VCoSi contact on diamond(110) by ML-r2SCAN with HSE06 band edges (remark: this method failed a lab check) -> n-type SBH 4.22 eV
ordered Ga1.5Al0.5O3 [P-1], Al and Ga on each other's sites, charge: 0 by ML-DFT (r2SCAN) -> formation energy of a close antisite pair 0.03 eV
La3Y3Al2S12 [P3m1] by ML-DFT (r2SCAN) -> ε∞ 5.86
xanthoconite Ag3AsS3, neutral missing As atom (v_As), As-rich limit by ML-DFT (r2SCAN) -> defect formation enthalpy ΔHf 1.94 eV
non-crystalline SiAlTaOxNy (Si:Al:Ta = 39:37:24, O:N = 66:34) by ML-DFT (r2SCAN) (remark: a learned potential made the glass) -> predicted Eg including tail states 2.69 eV
La2CuAg [Pmn2_1] by ML-DFT (r2SCAN) -> predicted energy band gap 0.00 eV
K-doped Ta at 400 K by ML-DFT (r2SCAN) -> ΔG_seg at grain boundaries -1.79 eV
V4RuPt5 [Pmmm] by ML-DFT (r2SCAN) -> Drude plasma frequency 3.84 eV
Ti3Mg3N [Fd-3m], Ti and Mg on each other's sites, charge: 0 by ML-DFT (r2SCAN) -> formation energy of a close antisite pair 1.28 eV
Ag2MgSnTe3S [Cm] by ML-r2SCAN+rVV10 -> predicted energy band gap 0.43 eV
Ba2Sc3AlN [R3] by ML-DFT (r2SCAN) -> bulk modulus B0 36.5 GPa
CsRb7CaBr6Cl4 [R-3c], (11-20)-oriented surface, from the bulk band edges by ML-r2SCAN+rVV10 -> ionization energy 5.89 eV
hexagonal TaGe2(10-10) contact on cubic YNiBi(110) by ML-r2SCAN+rVV10 with HSE06 band edges (remark: this method failed a lab check) -> n-type SBH 0.16 eV
SnGeO4 [I41md], F on O's site, in the growth that favours it most by ML-r2SCAN with HSE06 band edges (remark: further charges may be stable) -> formation energy ΔEf with the Fermi level at the center of the bandgap -0.91 eV
Ti16Nb9As3C13N2 [P-6m2] by ML-DFT (r2SCAN) -> predicted energy band gap 0.00 eV
In5Ga5Co4Ag2Rh4 [P3m1] by ML-DFT (r2SCAN) -> predicted energy band gap 0.00 eV
non-crystalline Ge24S19Te57 by ML-r2SCAN+D3 (remark: a learned potential made the glass) -> energy of formation per atom -0.02 eV atom⁻¹
P-3m1 PtSe2(0001) on P63/mmc Al5C3N(0001) by ML-r2SCAN+rVV10 with HSE06 band edges (remark: this method failed a lab check) -> n-type SBH 1.74 eV
Na(110)/Ti-terminated orthorhombic perovskite-type CaTiO3(010) interface by ML-r2SCAN+rVV10 (remark: this method failed a lab check) -> interfacial cleavage energy 1.08 J/m2
Al0.3125Ga0.6875As/Hg0.0625Mg0.9375S on GaAs(001) by ML-HSE06 + spin-orbit coupling (remark: this method failed a lab check) -> CBM of Hg0.0625Mg0.9375S relative to Al0.3125Ga0.6875As -0.14 eV
BaSrCaMgGe2O8 [P3m1], (11-20)-oriented surface, from the bulk band edges by ML-DFT (r2SCAN) -> ionization energy 6.74 eV
Mg2MnVO6 [P1] by ML-r2SCAN+U -> me* 2.34 m_0
LaNi3 [R-3m] by ML-DFT (r2SCAN) -> predicted energy band gap 0.00 eV
CuAu(101) on MoB(110) (α-MoB structure) by ML-r2SCAN+rVV10 (remark: this method failed a lab check) -> interfacial cleavage energy 2.86 J/m2